## LaSc2Ag [P4/mmm]
ML-DFT (r2SCAN) results
predicted band gap: 0.00 eV